Se2O3(NbO4)2 [Pnma], Sb on Se's site, in the growth that favours it most
functional: ML-r2SCAN with HSE06 band edges
remark: further charges may be stable
energy of formation for net charge +2 with the electron chemical potential at the VBM: -0.96 eV

ordered Hg0.25Cd0.75Se [P-4m2], vacancy on the Cd sublattice (V_{Cd}), in the growth that favours it most
functional: ML-r2SCAN+rVV10 with HSE06 band edges
remark: further charges may be stable
energy of formation for net charge +2 with the electron chemical potential at the VBM: 1.36 eV

Po3TiO8 [P-43m], Ti antisite on the Po site (Ti_{Po}), in the growth that favours it most
functional: ML-r2SCAN with HSE06 band edges
remark: further charges may be stable
energy of formation for net charge +2 with the electron chemical potential at the VBM: -0.29 eV

KCaF3 (potassium calcium fluoride) [Pnma], As substituting for F (As_{F}), in the growth that favours it most
functional: ML-r2SCAN with HSE06 band edges
remark: further charges may be stable
energy of formation for net charge +2 with the electron chemical potential at the VBM: -4.04 eV

Cd4BeS5 [I-4], vanadium substituting for Cd, in the growth that favours it most
functional: ML-r2SCAN with HSE06 band edges
remark: further charges may be stable
energy of formation for net charge +2 with the electron chemical potential at the VBM: -0.93 eV

Cs3Y(PO4)2 [P21], V on Y's site, in the growth that favours it most
functional: ML-r2SCAN with HSE06 band edges
remark: further charges may be stable
energy of formation for net charge +2 with the electron chemical potential at the VBM: -3.71 eV

ZnP2O6 (zinc metaphosphate) [C2/c], N substituting for O (N_{O}), in the growth that favours it most
functional: ML-r2SCAN with HSE06 band edges
remark: further charges may be stable
energy of formation for net charge +2 with the electron chemical potential at the VBM: 0.83 eV

CaGa2Te4 [Fddd], Te self-interstitial (Te_{i}), in the growth that favours it most
functional: ML-r2SCAN with HSE06 band edges
remark: further charges may be stable
energy of formation for net charge +2 with the electron chemical potential at the VBM: 0.28 eV